Li vacancy in Ba4LiAuO6 (Cmcm) was studied in ML-DD-RSH-CAM (remark: further charges may be stable), where its acceptor level (-/0) above E$_{v}$ equals 1.16 eV.

Within ML-hybrid DFT (HSE06), the point defect Vac$_{\mathrm{P}}$ in monoclinic NaMg$_{3}$ZnP$_{3}$ (No. 12) (remark: further charges may be stable) is found to have an acceptor level (-/0) above E$_{v}$ of 1.71 eV.

Within ML-r2SCAN with HSE06 band edges, the point defect Pd$_{\mathrm{Au}}$ in orthorhombic NdAuPdSe$_{3}$ (No. 19) (remark: further charges may be stable; 4f levels left out) is found to have an acceptor level (-/0) above E$_{v}$ of 0.60 eV.

Within ML-hybrid DFT (HSE06), Cr on Cd's site in CdSnSbP (Cc) (remark: further charges may be stable) is found to have an acceptor level (-/0) above E$_{v}$ of 0.53 eV.

Zn on B's site in CaAl2O(BO3)2 (R-3c) was studied in ML-r2SCAN with HSE06 band edges (remark: further charges may be stable), where its acceptor level (-/0) above E$_{v}$ equals 2.37 eV.

The point defect N$_{\mathrm{S}}$ in tetragonal GeS$_{2}$ (No. 122) was studied in ML-hybrid DFT (HSE06) (remark: further charges may be stable), where its acceptor level (-/0) above E$_{v}$ equals 1.17 eV.

Within ML-r2SCAN+rVV10 with HSE06 band edges, the point defect Mo$_{\mathrm{As}}$ in orthorhombic In$_{2}$Ga$_{3}$AlAs$_{6}$ (No. 31) (remark: further charges may be stable) is found to have an acceptor level (-/0) above E$_{v}$ of 0.59 eV.

The point defect Si$_{\mathrm{As}}$ in orthorhombic FeAs$_{4}$ (No. 20) was studied in ML-hybrid DFT (HSE06) (remark: further charges may be stable), where its acceptor level (-/0) above E$_{v}$ equals 0.36 eV.

The point defect Vac$_{\mathrm{As}}$ in monoclinic Al$_{5}$In$_{2}$Ni$_{2}$As$_{11}$ (No. 4) was studied in ML-hybrid DFT (HSE06) (remark: further charges may be stable), where its acceptor level (-/0) above E$_{v}$ equals 0.62 eV.

The point defect La$_{\mathrm{i}}$ in orthorhombic La$_{3}$AlO$_{6}$ (No. 36) was studied in ML-DD-RSH-CAM (remark: further charges may be stable), where its acceptor level (-/0) above E$_{v}$ equals 6.53 eV.

The point defect H$_{\mathrm{i}}$ in cubic GeSiO$_{4}$ (No. 216) was studied in ML-r2SCAN with HSE06 band edges (remark: further charges may be stable), where its acceptor level (-/0) above E$_{v}$ equals 4.64 eV.

Within ML-r2SCAN+rVV10 with HSE06 band edges, H vacancy in Si3H4BN2F3 (P-1) (remark: further charges may be stable) is found to have an acceptor level (-/0) above E$_{v}$ of 3.49 eV.

Within ML-r2SCAN with HSE06 band edges, the point defect K$_{\mathrm{Ba}}$ in tetragonal BaSm$_{2}$SnO$_{5}$ (No. 127) (remark: further charges may be stable; 4f levels left out) is found to have an acceptor level (-/0) above E$_{v}$ of 0.35 eV.

Substitutional vanadium on the In site in rhombohedral LiInO$_{2}$ (No. 166) was studied in ML-r2SCAN with HSE06 band edges (remark: further charges may be stable), where its acceptor level (-/0) above E$_{v}$ equals 3.85 eV.

Within ML-r2SCAN+rVV10 with HSE06 band edges, the point defect O$_{\mathrm{Se}}$ in triclinic GaSe$_{2}$ (No. 1) (remark: further charges may be stable) is found to have an acceptor level (-/0) above E$_{v}$ of 1.27 eV.

The point defect Al$_{\mathrm{Hf}}$ in orthorhombic RbHfF$_{5}$ (No. 64) was studied in ML-DD-RSH-CAM (remark: further charges may be stable), where its acceptor level (-/0) above E$_{v}$ equals 4.51 eV.

The point defect K$_{\mathrm{H}}$ in monoclinic C$_{7}$H$_{5}$ClO$_{2}$Ru (No. 14) was studied in ML-hybrid DFT (HSE06) (remark: further charges may be stable), where its acceptor level (-/0) above E$_{v}$ equals 2.82 eV.

Within ML-DD-RSH-CAM, N vacancy in YIn3N4 (Cm) (remark: further charges may be stable) is found to have an acceptor level (-/0) above E$_{v}$ of 1.90 eV.

Within ML-r2SCAN+rVV10 with HSE06 band edges, the point defect N$_{\mathrm{Te}}$ in tetragonal AgCuAl$_{2}$Te$_{4}$ (No. 82) (remark: further charges may be stable) is found to have an acceptor level (-/0) above E$_{v}$ of 0.06 eV.

The point defect N$_{\mathrm{O}}$ in rock-salt MgO was studied in ML-hybrid DFT (HSE06) (remark: further charges may be stable), where its acceptor level (-/0) above E$_{v}$ equals 2.46 eV.

Within ML-r2SCAN with HSE06 band edges, the point defect N$_{\mathrm{Ge}}$ in triclinic Ge$_{3}$Si$_{13}$ (No. 1) (remark: further charges may be stable) is found to have an acceptor level (-/0) above E$_{v}$ of 0.81 eV.

Substitutional vanadium on the Ga site in rhombohedral GaAlSb$_{2}$ (No. 160) was studied in ML-hybrid DFT (HSE06) (remark: further charges may be stable), where its acceptor level (-/0) above E$_{v}$ equals 0.77 eV.

Within ML-hybrid DFT (HSE06), the point defect Vac$_{\mathrm{Te}}$ in tetragonal HgBe$_{4}$Te$_{5}$ (No. 119) (remark: further charges may be stable) is found to have an acceptor level (-/0) above E$_{v}$ of 1.37 eV.

Within ML-r2SCAN+rVV10 with HSE06 band edges, Ge on Sc's site in ScGa3S6 (P31) (remark: further charges may be stable) is found to have an acceptor level (-/0) above E$_{v}$ of 1.59 eV.